Machine-learning estimates, not calculations

Compound & Theory & Remark & Work of separation [J/m²] \\
\hline
ZnIn$_{2}$Se$_{4}$(100) (I$\bar{4}$) deposited on NdSF(001) (P4/nmm) & estimated r2SCAN+rVV10 & - & 0.3 \\
Cmcm NiB(010) on I-42d CdSnAs2(110) & estimated r2SCAN+rVV10 & this method failed a lab check: work of separation & 1.28 \\
Al$_{4}$C$_{3}$(0001) (R$\bar{3}$m) deposited on CaI$_{2}$(0001) (P$\bar{3}$m1) & estimated r2SCAN+rVV10 & - & 0.24 \\
P6/mmm LaCu2(10-10) on P63/mmc Ru(0001) & estimated r2SCAN+rVV10 & - & 3.49 \\
Fm-3m ZrN(100) on Pn-3m SiC2N4(100) & estimated r2SCAN+rVV10 & this method failed a lab check: work of separation & 1.61 \\
Bi(0001)/PtCoO$_{2}$(01$\bar{1}$2) (delafossite structure) interface & estimated r2SCAN+rVV10 & this method has passed no lab check, and failed one on pairs that react & 0.88 \\
P4/mbm Nb3Si2(110) on Fm-3m Ir(111) & estimated r2SCAN+rVV10 & - & 5.6 \\
Fd-3m ZrMo2(111) on P-3m1 CaMg2Sb2(0001) & estimated r2SCAN+rVV10 & this method failed a lab check: work of separation & 2.38 \\